crystal, symmetry, system, method, result
CrCa2SbO6, P2_1/m, -, ML-DFT-HSE06, predicted bandgap 3.37 eV
Ho2BC2, I4/mmm, (105)-oriented surface, ML-r2SCAN+rVV10, surface energy per unit area 1.82 J/m2
Bi(0001) on NaCl(001) (rock salt structure), -, -, ML-r2SCAN+rVV10 with HSE06 band edges, electron injection barrier 3.16 eV
AlV2Ti2, I4/mmm, "vanadium vacancy diffusion, path: the easiest", ML-r2SCAN on a learned potential's paths, E_mig 0.87 eV